compound & symmetry & theory & ρλ [×10⁻¹⁶ Ω m²] \\
\hline
SrZnAlSi2 & I-4m2 & ML-DFT-r2SCAN & 17 \\
Si4MoFe & P4/mmm & ML-DFT-r2SCAN & 36 \\
WRu40Si39 & I4/m & ML-DFT-r2SCAN & 36 \\
SrMgSnZn2 & Cmcm & ML-DFT-r2SCAN & 24 \\
PrIr4B4 & P4_2/n & ML-DFT-r2SCAN & 30 \\
WIrPtAl & I-4m2 & ML-DFT-r2SCAN & 16 \\
FeTa2W8 & C2/m & ML-DFT-r2SCAN & 15 \\
La6SnV2Se3 & Imm2 & ML-r2SCAN+rVV10 & 58 \\